lanthanum zirconium oxide pyrochlore; ML-evGW0; estimated band gap 6.43 eV
K4YNp3O12 (C2/m, #12); ML-HSE06; estimated band gap 2.88 eV
Sr4Ta2O9 (P63/m, #176); ML-G0W0 with spin-orbit coupling; estimated band gap 6.75 eV
CsGdP2Se6 (P312, #149); ML-DD-r²SCANH with spin-orbit coupling; estimated band gap 3.62 eV
Ni7Pt5 (P2, #3); ML-HSE06; estimated band gap 0.00 eV
Ra3Ga4O9 (R3, #146); ML-DD-r²SCANH with spin-orbit coupling; estimated band gap 5.56 eV
Sc4Tl4Te6Se3S (P-1, #2); ML-HSE06; estimated band gap 0.41 eV
Mg4GeI4 (C2/m); ML-HSE06; estimated band gap 1.65 eV